Machine-learning estimates, not calculations

formula; space group; system; theory; remark; result
ferroelectric orthorhombic HfO2; -; complex of Lu at a Hf site and a Mn interstitial; ML-HSE06; shallow levels aren't counted; +4/+3 transition level relative to the CBM (downward) 5.02 eV
HfZrO4; Pc; O atom at an interstitial site beside La at a Hf site, an ordered alloy; estimated HSE06; -; energy gain upon La_Hf(-1) + O_i(+2) → La_Hf–O_i(+1) 0.95 eV
4H-SiC; -; Cl_C-N_i complex; surrogate HSE06; -; binding energy of the complex formed via Cl_C(-1) + N_i(-1) → Cl_C–N_i(-2) 1.05 eV
zinc-blende SiGe; -; nearest-neighbour pair of the Ag_Si substitutional defect and interstitial H, an ordered alloy; ML-HSE06; -; Fermi-level-dependent binding energy at the valence band's top 0.57 eV